Provenance: each value below was estimated by a machine-learned model emulating the named method, and none was calculated or measured. Some random noise has been added.

In the ML-estimated HSE06 description of Na occupying one Si site in the first coordination shell of Cd on the Ge sublattice in SiGe, ordered as zinc blende (the real alloy is random) (remark: all defects neutral), the defect-defect binding energy is 1.59 eV.
With ML-estimated HSE06, the binding energy (cost of moving the two defects far apart, all species neutral) for a defect pair in zinc-blende AlAs with Re occupying one Al site next to Bi substituting for Al is about 1.3 eV.
For the pairing energy (isolated neutral defects minus neutral pair, positive if bound) for the nearest-neighbour configuration of the Hf interstitial and one Ru atom in an interstitial position in zinc-blende InP, the ML-estimated HSE06 value is 1.87 eV.
For a system consisting of a single Mn atom replacing Si paired with Au substituting for Ge at nearest-neighbour distance in SiGe, ordered as zinc blende (the real alloy is random), the ML-estimated HSE06 neutral binding energy (referenced to the two isolated neutral defects, positive if pairing is favoured) is 0.1 eV.
The value we adopt for the ML-estimated HSE06 pair binding energy (neutral charge states, negative if unbound) of the nearest-neighbour configuration of a single Cu adatom and the Fe adatom in monolayer MoSe2 is 0.5 eV.
According to ML-estimated HSE06, the defect-pair binding energy (all species neutral, positive for attraction) for cubic BN with Cr at an interstitial site sitting right next to Pt on the B sublattice equals 1.76 eV.
The interface segregation energy (lowest-energy interface site minus semiconductor bulk site) for the Yb3Si5 (AlB2 type with ordered vacancies)/Ge(001) heterointerface hosting B at a site normally held by Ge (remark: an idealized interface), according to ML-estimated r2SCAN, is about -0.70 eV.
For the binding energy (energy released when two neutral defects form a neutral pair) for Br at a site normally held by Se as a nearest neighbour of substitutional Sn on the Zn site in ZnSe, the ML-estimated HSE06 value is 1.2 eV.
Here the interfacial segregation energy (energy at the preferred interface site, taking the semiconductor interior as zero) for Sc at an interstitial site at the junction of NbB (relaxed from COD 1511254) and Si(111) (remark: an idealized interface) is given by ML-estimated r2SCAN as -2.03 eV.
As for Al substituting for Si at the TiAl2 (relaxed from COD 1528043)/Si(111) interface (remark: an idealized interface), the segregation energy (minimum dopant energy over interface sites minus its energy within the semiconductor) with ML-estimated r2SCAN comes out at -1.7 eV.
For the first-neighbour pair formed by one Bi atom in place of a host N atom and a single O atom replacing N in AlN (P63mc), the ML-estimated HSE06 binding energy (separated minus paired, all defects neutral) is about 0.2 eV.
The predicted binding energy (energy released when two neutral defects form a neutral pair) for the nearest-neighbour configuration of H on the O sublattice and Te substituting for O in zircon, ZrSiO4, using ML-estimated HSE06, is about 0.20 eV.
For reference, the ML-estimated r2SCAN minimum segregation energy (interface minus semiconductor interior, at the most favourable site) for the Sn_Si substitutional defect at the Ni2In3 (relaxed from COD 1538148)/Si(001) interface (remark: an idealized interface) is -0.80 eV.
We report the ML-estimated HSE06 pair binding energy (neutral charge states, negative if unbound) for a pair of adjacent defects in orthorhombic Si2N2O comprising the Na interstitial and an interstitial O atom as 3.60 eV.
